# Estimates from a network trained on simulations for possibly hypothetical materials (not first-principles results)

Within ML-r²SCAN+rVV10, a film of cubic PdSb₂(100) on tetragonal CuInSe₂(101), coincidence cell 2 (remark: this method failed a lab check) is found to have a work of separation of 0.64 J m⁻².
a film of tetragonal GeO₂(100) on tetragonal Co₂B(110) was studied in ML-r²SCAN+rVV10 (remark: this method failed a lab check), where its work of separation equals 1.97 J m⁻².
a film of hexagonal Zr(101̄0) on tetragonal NaMgAs(001) was studied in ML-r²SCAN+rVV10 (remark: this method failed a lab check), where its work of separation equals 1.00 J m⁻².
Within ML-r²SCAN+rVV10, Fm-3m Th(111) on F-43m InP(110) (remark: this method failed a lab check) is found to have a work of separation of 2.20 J m⁻².
Within ML-r²SCAN+rVV10, a film of cubic KH(100) on tetragonal CdAs₂(110) (remark: this method failed a lab check) is found to have a work of separation of 0.63 J m⁻².
a film of tetragonal V₅Si₃(101) on hexagonal CuScO₂(112̄0) was studied in ML-r²SCAN+rVV10 (remark: this method failed a lab check), where its work of separation equals 2.20 J m⁻².
Within ML-r²SCAN+rVV10, a film of tetragonal SnO₂(110) on cubic Bi₁₂SiO₂₀(100) (remark: this method failed a lab check) is found to have a work of separation of 1.23 J m⁻².
Within ML-r²SCAN+rVV10, P4/nmm ZrSiS(001) on I-42m Ag2BaGeS4(001) (remark: this method failed a lab check) is found to have a work of separation of 0.38 J m⁻².